{"compound": "ReRb3O5", "space_group": "P3121, #152", "system": "(10-12)-oriented surface", "method": "ML-r²SCAN", "surface energy γ [J/m²]": 0.28}
{"compound": "Pt3Sn(111) in contact with YVO4(110)", "method": "ML-r²SCAN+rVV10", "remark": "this method failed a lab check", "interfacial work of separation [J/m²]": 0.66}